Approximate values: calculated results with some random noise added.

Going by approximate HSE06+SOC, the conduction band discontinuity ΔE_c (positive if higher in AlP0.9375Sb0.0625) for a Ga0.5625Al0.4375P/AlSb0.0625P0.9375 heterostructure on a (001) GaP substrate should be about -0.2 eV.
What does approximate HSE06+SOC give for the conduction band discontinuity ΔE_c (positive if higher in Cd0.625Mg0.375Se) of a MgTe0.125S0.875/Mg0.375Cd0.625Se heterostructure on a (001) InP substrate? about -1.1 eV.
For an Al0.5Ga0.5As0.4375Sb0.5625/Al0.375Ga0.625As0.625Sb0.375 heterostructure on a (110) InP substrate, we find the approximate HSE06+SOC conduction band discontinuity ΔE_c (positive if higher in Al0.375Ga0.625As0.625Sb0.375) to be about -0.14 eV.
Approximate dielectric-dependent hybrid+SOC predicts the conduction band discontinuity ΔE_c (positive if higher in SrTiO3) for a NaNb0.75Ta0.25O3/SrTiO3 heterostructure on a (001) NaTa0.25Nb0.75O3 substrate (remark: this method failed a lab check: barrier for electrons) to be about 0.20 eV.
System: an AlP0.625As0.375/GaP0.4375As0.5625 heterostructure on a (001) GaP0.8125Sb0.1875 substrate; functional: approximate HSE06+SOC; conduction band discontinuity ΔE_c (positive if higher in GaAs0.5625P0.4375): about 0.09 eV.
As for Zn0.5625Cd0.4375S0.3125Se0.6875/ZnSe on GaAs(001), the conduction band discontinuity ΔE_c (positive if higher in ZnSe) with approximate HSE06+SOC comes out at about 0.26 eV.
For β-Al0.25Ga1.75O3/β-AlGaO3 on β-AlGaO3(001), we find the approximate dielectric-dependent hybrid+SOC conduction band discontinuity ΔE_c (positive if higher in β-AlGaO3) to be 0.56 eV.
Entry for a LaLu0.5Sc0.5O3/SrSnO3 heterostructure on a (001) SrSnO3 substrate (remark: this method failed a lab check: barrier for electrons): approximate dielectric-dependent hybrid+SOC conduction band discontinuity ΔE_c (positive if higher in SrSnO3) = -2.90 eV.
The value we adopt for the approximate dielectric-dependent hybrid+SOC conduction band discontinuity ΔE_c (positive if higher in KTa0.5Nb0.5O3) of a KNbO3/KNb0.5Ta0.5O3 heterostructure on a (001) SrTiO3 substrate (remark: this method failed a lab check: barrier for electrons) is 0.1 eV.
